Neural-network predictions (not first-principles results)

Crystal; Symmetry; Theory; Result
PbAs2O4; P21/c; ML-r2SCAN+rVV10; mh 2.20 m_0
Sc2OS2; Ibam, No. 72; ML-r2SCAN; mh 0.53 m_0
ZrHfSe2S3O; P2_1/m, No. 11; ML-r2SCAN+rVV10; mh 0.73 m_0
CaK3Cs3Br8; R-3m, No. 166; ML-r2SCAN+rVV10; mh 5.9 m_0
RuZnTlMgO5; P2_1, No. 4; ML-r2SCAN; mh 3.4 m_0
WSr6O6F6; R-3, No. 148; ML-r2SCAN+rVV10; mh 13.9 m_0
Sr3Mn2O8; R-3m; ML-r2SCAN+U; mh 4.6 m_0
RuCrN6F4; I4/m, No. 87; ML-HSE06 with spin-orbit coupling where it matters, averaged at 300 K, over all directions; average hole effective mass (HSE06) 7.8 m_0
Ba8ZrTi7O24; I4mm; ML-r2SCAN+rVV10; mh 1.69 m_0
C14H32I4P2Te2; P-1, No. 2; ML-r2SCAN+rVV10; mh 3.8 m_0
YGaAgPb2I9; I4/mcm; ML-r2SCAN+rVV10; mh 0.86 m_0
Li2Mn2Al3H11; P3m1; ML-r2SCAN; mh 3.6 m_0
ScSI; Pmmn; ML-r2SCAN+rVV10; mh 0.61 m_0
Zn2HfO4; P4122; ML-r2SCAN; mh 3.07 m_0
Gd4Si3S12; P2_1/c, No. 14; ML-r2SCAN; mh 3.7 m_0
ZnSb2F8; C2/m, No. 12; ML-r2SCAN+rVV10; mh 2.61 m_0
Na2Rb3F9; P-3m1, No. 164; ML-r2SCAN; mh 11.0 m_0
U2AcRbP2O4; P2_1, No. 4; ML-r2SCAN; mh 6.5 m_0
C21H17TaO; Pmm2, No. 25; ML-r2SCAN+rVV10; mh 6.4 m_0
NiZnAs2O7; P2_1/c, No. 14; ML-r2SCAN+U; mh 10.5 m_0
Ni2MnF8; C2/m; ML-r2SCAN; mh 8.0 m_0
Gd6ZnSi2S14; P3; ML-r2SCAN; mh 2.14 m_0
Cd12Zn4Ti3Se4S21; Cm, No. 8; ML-r2SCAN; mh 2.67 m_0
RhAl15Y16O48; P-1, No. 2; ML-r2SCAN; mh 11.3 m_0